Surrogate-model predictions for known or invented materials:

crystal & symmetry & system & functional & surface energy [J/m²] \\
\hline
ReSiB3As4 & P3m1 & (11-20) surface & ML-r2SCAN+D4 & 1.72 \\
intermetallic Hf2Ga2In & P4/mbm, No. 127 & (210) surface plane & ML-r2SCAN & 1.37 \\
lanthanum lithium nitride (La3LiN) & Pm-3m, No. 221 & (100) surface plane & ML-PBEsol & 0.68 \\
intermetallic NbCrFe3W4 & C2/m, No. 12 & (010) surface plane & ML-r2SCAN+rVV10 & 3.24 \\
plutonium zirconium boride (PuZr17B36) & R-3m, No. 166 & (01-12) surface plane & ML-r2SCAN & 3.00 \\
yttrium silicide (Y3Si2) & P4/mbm, No. 127 & (100) surface plane & ML-r2SCAN & 1.31 \\
Cd9In14GeS32 & R3m & (11-20) surface & ML-r2SCAN & 0.48 \\
intermetallic MnPd4Cu3 & P4/mmm, No. 123 & (103) surface plane & ML-r2SCAN & 1.70 \\
Pt3CuAg5 & Cmcm & (010) surface & ML-r2SCAN+rVV10 & 1.53 \\
intermetallic Sr2CuGa & Amm2, No. 38 & (001) surface plane & ML-r2SCAN & 0.40 \\
Gd2OCl & R-3m, No. 166 & (0001) surface plane & ML-r2SCAN & 0.40 \\
sodium mercury telluride (Na6HgTe4) & P-4m2, No. 115 & (102) surface plane & ML-r2SCAN & 0.24 \\